{"formula": "amorphous La–Al–Si–O (20 at.% La, 15.3 at.% Al, 3.9 at.% Si and 60.8 at.% O)", "xc": "ML-r²SCAN with HSE06's shift", "remark": "a learned potential made the glass; this method failed a lab check", "predicted Tauc bandgap E_g [eV]": 5.75}
{"formula": "MgSi (magnesium silicide)", "sg": "P4/nmm", "xc": "ML-r2SCAN", "plasma frequency ω_p [eV]": 5.86}
{"formula": "Ti8Mn2SnPb3", "sg": "Pmma", "xc": "ML-r2SCAN", "E_f [eV per atom]": -0.19}
{"formula": "ordered HfIn0.5Al0.5", "sg": "P4/mmm", "xc": "ML-r2SCAN", "compression modulus [GPa]": 113}
{"formula": "Y2MnNi3Ge4", "sg": "P-4m2", "case": "(110) surface", "xc": "ML-r2SCAN", "surface formation energy [J/m²]": 1.51}
{"formula": "CuZn (110) on a BiOCl (001) substrate", "xc": "ML-r²SCAN+rVV10", "remark": "this method failed a lab check", "interface separation energy [J/m²]": 0.34}
{"formula": "Chevrel phase CaMo6S8(10-11)", "xc": "ML-RPBE", "RPBE ΔE_ads(*O) [eV]": 0.33}
{"formula": "Sr4Sb2O", "sg": "I4mm", "xc": "ML-r²SCAN+rVV10", "electron band mass [m0]": 0.29}
{"formula": "AlGe2", "sg": "P-3", "xc": "ML-r2SCAN", "E_f [eV per atom]": 0.05}
{"formula": "FeNb(PO4)2F2", "sg": "P-1", "xc": "ML-r²SCAN+U and HSE06", "ε_∞": 3.27}
{"formula": "amorphous Si–Al–O (19.5 at.% Si, 16.6 at.% Al and 63.9 at.% O)", "xc": "ML-r2SCAN", "remark": "a learned potential made the glass", "energy of formation [eV per atom]": -2.99}
{"formula": "VRh3 on c-BN(001)", "xc": "ML-r²SCAN with HSE06 band edges", "remark": "this method failed a lab check", "n-type Schottky barrier [eV]": 3.45}
{"formula": "Ta6V3O11 (tantalum vanadium oxide)", "sg": "P-3m1", "xc": "ML-HSE06, on the structure from r²SCAN+U", "ε_∞": 7.82}
{"formula": "Y3SbAsP", "sg": "Cm", "xc": "ML-r²SCAN+rVV10", "shear modulus μ [GPa]": 50}
{"formula": "ZnB4O7", "sg": "Cmcm", "case": "at 300 K", "xc": "ML-r2SCAN", "isotopically pure κ_ph [W/m-K]": 24.9}
{"formula": "CdAlBS4", "sg": "I-4", "case": "(110) surface, from the bulk band edges", "xc": "ML-HSE06", "IP [eV]": 7.36}